These calculated values have been blurred a little, so none is exact.

For a Σ9(221) grain boundary in Cu with O in hole 1 and S for its tight atom, we find the approximate LDA (Quantum ESPRESSO, on a learned potential's structure) ΔE_seg per defect to be -0.6 eV.
For Sr at the Hf position next to a vacant O site in ordered Hf0.5Zr0.5O2 (Pc, no. 7, ordered alloy structure), approximate r2SCAN gives the metastable charge-state transition level (+1/0) referenced to the VBM as about -0.1 eV.
Going by approximate r2SCAN, the ΔG_seg (bulk → GB) for Sc-doped Ag at 550 K should be about 0.10 eV.
For the bulk-to-interface segregation energy ΔE_seg (AlN bulk reference) for interfacial N-site O in the AlN/GaN(0001) heterostructure (0.71×10¹⁴ atoms/cm²), the approximate r2SCAN value is about 0.1 eV.
The approximate HSE06 (VASP, unrelaxed) functional places the ΔSBH for electrons for substitutional In on Si site 1 (2 Ge and 2 Si neighbors) in layer 3 of the a-Ti0.62(Si,Ge)0.38/Si0.5Ge0.5 interface (sample 1) at 0.6 eV.
Note that the approximate HSE06 bulk-to-interface segregation energy ΔE_seg (AlN bulk reference) for substitutional Mg on the Al or Ga site at the AlN/GaN(0001) heterointerface (2.85×10¹⁴ atoms/cm²) is about -0.20 eV.
The charge-state transition level (-1/-2) under the CBM that approximate HSE06 assigns to Zn at the Al position next to a vacant Al site in alpha-aluminum oxide (remark: Zn_Al–v_Al can rearrange into a lower defect) is 6.29 eV.
Based on approximate PBE0, the binding energy for (Be_Ga–H_i)^× formed from Be_Ga′ + H_i^• (energy released on pairing) for Be on Ga's site next to interstitial H in β-Ga2O3 (C2/m) is estimated at about 1.2 eV.
The approximate r2SCAN prediction for the upper-bound migration barrier for 3D percolation of migration of the Ag_Ti–Va_Ti pair in titanium (P63/mmc, no. 194, hcp) is 0.91 eV.
Note that the approximate r2SCAN ΔE_seg (bulk Si → interface) for the Ge/Si(110) heterostructure with an interfacial Ge or Si atom replaced by S (0.8×10¹⁴ atoms/cm²) is -0.22 eV.
The approximate r2SCAN data give the binding energy for (Ga_Zr–Sc_Zr)^× formed from Ga_Zr^× + Sc_Zr^× (energy released on pairing) for Ga on Zr's site next to Sc on Zr's site in monoclinic ZrO2 (P21/c) (remark: the host may rearrange around Ga_Zr–Sc_Zr(0)) as 0.88 eV.
This section concerns La at the Zr position next to Y at the Zr position in zirconium silicate (I41/amd, no. 141), whose binding energy for neutral pair from neutral constituents (energy released on pairing) in approximate HSE06 is about 0.3 eV.
The entry for Ge at the Si position next to Ti at the Si position in β-silicon nitride (P63/m, no. 176) records the approximate r2SCAN binding energy for (Ge_Si–Ti_Si)^× formed from Ge_Si^× + Ti_Si^× (energy released on pairing) as -0.18 eV.
The approximate r2SCAN+rVV10 with HSE06 band edges value of the VBM of the film relative to the substrate for the GeTe(11-20) [R3m]/BaGeF6(01-12) [R-3m] heterojunction is about 5.9 eV.
